# Learned estimates of DFT results for materials that may not exist (not simulated directly)

We ran ML-r2SCAN+rVV10 on PtBaN₂ (P4₁, tetragonal) (temperature: 300) and found that its isotopically pure average lattice thermal conductivity at 300 K (r2SCAN, BTE) is 2.50 W/(m·K).

When Ca5Si2N6 (I-4m2) is calculated with ML-r²SCAN, the isotopically pure average lattice thermal conductivity at 300 K (r2SCAN, BTE) is 2.38 W/(m·K).

We ran ML-r²SCAN on Nb₃NiF₁₈ (R-3, rhombohedral) and found that its isotopically pure average lattice thermal conductivity at 300 K (r2SCAN, BTE) is 1.28 W/(m·K).

When GaGdLu₂O₆ (P2₁/c, monoclinic) (evaluated at temperature T = 300 K) is calculated with ML-r²SCAN, the isotope-pure lattice thermal conductivity (LTC) is 3.3 W/(m·K).

When H3PO4 (R3) (at 300 K) is calculated with ML-r²SCAN, the isotope-pure lattice thermal conductivity (LTC) is 2.16 W/(m·K).

When AlGaMnTe₄ (P-1, triclinic) (temperature: 300) is calculated with ML-r2SCAN+rVV10, the isotopically pure average lattice thermal conductivity at 300 K (r2SCAN, BTE) is 3.06 W/(m·K).

When PtPd₂Cu₃O₆ (Pmna, orthorhombic) (evaluated at temperature T = 300 K) is calculated with ML-r²SCAN, the isotope-pure lattice thermal conductivity (LTC) is 42 W/(m·K).

We ran ML-r2SCAN+rVV10 on ZrRa₂O₄ (Cc, monoclinic) and found that its isotopically pure average lattice thermal conductivity at 300 K (r2SCAN, BTE) is 1.73 W/(m·K).

When Na3Sr2SbO6 (Fddd) (at 300 K) is calculated with ML-r²SCAN, the isotope-pure lattice thermal conductivity (LTC) is 3.22 W/(m·K).

We ran ML-r²SCAN on CaZn₂P₂Se₈ (P-1, triclinic) (evaluated at temperature T = 300 K) and found that its isotope-pure lattice thermal conductivity (LTC) is 0.68 W/(m·K).

When Sr3Si6O9N4 (P3) is calculated with ML-r²SCAN, the isotopically pure average lattice thermal conductivity at 300 K (r2SCAN, BTE) is 2.11 W/(m·K).

When BaSeO₄ (I4₁/a, tetragonal) is calculated with ML-r²SCAN, the isotopically pure average lattice thermal conductivity at 300 K (r2SCAN, BTE) is 2.03 W/(m·K).

When Na₂TeO₄ (R-3, rhombohedral) is calculated with ML-r²SCAN, the isotopically pure average lattice thermal conductivity at 300 K (r2SCAN, BTE) is 1.80 W/(m·K).

We ran ML-r2SCAN+D4 on Ge₈B₂Te₂S₉ (C2/c, monoclinic) and found that its isotopically pure average lattice thermal conductivity at 300 K (r2SCAN, BTE) is 1.16 W/(m·K).

When PbSr₂S₃ (Immm, orthorhombic) (evaluated at temperature T = 300 K) is calculated with ML-r2SCAN+rVV10, the isotope-pure lattice thermal conductivity (LTC) is 3.2 W/(m·K).

We ran ML-r2SCAN+rVV10 on Y₄Te₂Se₃S₁₈ (P6₃22, hexagonal) and found that its isotopically pure average lattice thermal conductivity at 300 K (r2SCAN, BTE) is 0.72 W/(m·K).

We ran ML-r²SCAN on Ti₂ZrPb₃O₉ (Cm, monoclinic) (temperature: 300) and found that its isotopically pure average lattice thermal conductivity at 300 K (r2SCAN, BTE) is 1.77 W/(m·K).

When Zn2InPN4 (Pc) (at 300 K) is calculated with ML-r²SCAN, the isotope-pure lattice thermal conductivity (LTC) is 24.9 W/(m·K).

When MnRbP (P4/nmm, tetragonal) (evaluated at temperature T = 300 K) is calculated with ML-r²SCAN, the isotope-pure lattice thermal conductivity (LTC) is 5.0 W/(m·K).

When TaCsO₃ (P4mm, tetragonal) (temperature: 300) is calculated with ML-r²SCAN, the isotopically pure average lattice thermal conductivity at 300 K (r2SCAN, BTE) is 5.4 W/(m·K).

We ran ML-r²SCAN on Cd₂OSe (Pnma, orthorhombic) (evaluated at temperature T = 300 K) and found that its isotope-pure lattice thermal conductivity (LTC) is 1.31 W/(m·K).

When LaHf2F11 (Ibam) (at 300 K) is calculated with ML-r²SCAN, the isotope-pure lattice thermal conductivity (LTC) is 1.16 W/(m·K).

We ran ML-r²SCAN on Na₃As (P6/mmm, hexagonal) (evaluated at temperature T = 300 K) and found that its isotope-pure lattice thermal conductivity (LTC) is 1.29 W/(m·K).

We ran ML-r²SCAN on ScY₃As₂O₉ (P2₁/c, monoclinic) (evaluated at temperature T = 300 K) and found that its isotope-pure lattice thermal conductivity (LTC) is 3.9 W/(m·K).

We ran ML-r²SCAN on GaInCuAgTe₄ (I-4, tetragonal) and found that its isotopically pure average lattice thermal conductivity at 300 K (r2SCAN, BTE) is 3.7 W/(m·K).

We ran ML-r²SCAN on GdSb3O9 (P21/m) (at 300 K) and found that its isotope-pure lattice thermal conductivity (LTC) is 9.9 W/(m·K).

When AlCdSbSe (Pmn2₁, orthorhombic) (temperature: 300) is calculated with ML-r2SCAN+rVV10, the isotopically pure average lattice thermal conductivity at 300 K (r2SCAN, BTE) is 6.4 W/(m·K).

When NaBaB9O15 (R3c) (at 300 K) is calculated with ML-r²SCAN, the isotope-pure lattice thermal conductivity (LTC) is 1.40 W/(m·K).

We ran ML-r²SCAN on FePO₄ (I4₁/amd, tetragonal) (evaluated at temperature T = 300 K) and found that its isotope-pure lattice thermal conductivity (LTC) is 8.3 W/(m·K).

We ran ML-r²SCAN on ThCs₂TeO₆ (P2/m, monoclinic) (evaluated at temperature T = 300 K) and found that its isotope-pure lattice thermal conductivity (LTC) is 2.79 W/(m·K).

We ran ML-r2SCAN+U on Ba2CuMo2F14 (P1) (at 300 K) and found that its isotope-pure lattice thermal conductivity (LTC) is 0.97 W/(m·K).

When PbRbAsO₄ (P2₁/m, monoclinic) (evaluated at temperature T = 300 K) is calculated with ML-r²SCAN, the isotope-pure lattice thermal conductivity (LTC) is 0.74 W/(m·K).